Hf2Si3Pt (space group Pnma) by ML-r²SCAN -> elastic constant (C13) 107 GPa